Machine-learning estimates, not calculations

With ML-predicted HSE06, we obtain for C on O's site next to Na on Hf's site in monoclinic HfO2 (space group P21/c) an E_bind for C_O (q = +1) + Na_Hf (q = -3) → (C_O-Na_Hf) (q = -2) (energy released on pairing) of 1.56 eV.